Estimated by a model fitted to DFT

We ran ML-r2SCAN+rVV10 on a film of cubic TbAs(100) on monoclinic CaGa4O7(100) (remark: this method failed a lab check: work of separation) and found that its work of interfacial separation is 1.5 J/m². We ran ML-r2SCAN+rVV10 on a film of hexagonal LiPd(0001) on orthorhombic Nb5B6(010) and found that its work of interfacial separation is 4 J/m². We ran ML-r2SCAN+rVV10 on a film of tetragonal In(001) on monoclinic Sc2Si2O7(010) (remark: this method failed a lab check: work of separation) and found that its work of interfacial separation is 0.7 J/m². When a film of cubic YPt3(110) on cubic InP(100) is calculated with ML-r2SCAN+rVV10 (remark: this method failed a lab check: work of separation), the work of interfacial separation is 3.5 J/m². When Li(110) on Si3N4(10−10) (β-silicon nitride structure) is calculated with ML-r2SCAN+rVV10 (remark: this method failed its lab check), the work of separation (WoS) is 1.8 J/m². We ran ML-r2SCAN+rVV10 on a film of hexagonal VB2(10-12) on tetragonal Hf2Ge(211) and found that its work of interfacial separation is 4.2 J/m². When P21/m ZrTe3(001) on C2221 BaNb2O6(001) is calculated with ML-r2SCAN+rVV10 (remark: this method failed a lab check: work of separation), the work of interfacial separation is 0.4 J/m². When a film of cubic TmMg(100) on cubic Au(111) is calculated with ML-r2SCAN+rVV10, the work of interfacial separation is 3.5 J/m².